| formula | functional | remark | formation energy relative to the pure elements [eV/atom] |
|---|---|---|---|
| Si0.87Ca0.13OxNy glass (N/(N+O) = 0.36) | ML-r2SCAN+rVV10 | a learned potential made the glass | -2.26 |